Machine-learning estimates, not calculations

At the ML-predicted r²SCAN+rVV10 level, Ru(10-10) on K2PdCl4(201) (remark: this method failed a lab check: work of separation) shows a work per unit area to separate the interface into two free surfaces of 0.8 J/m2.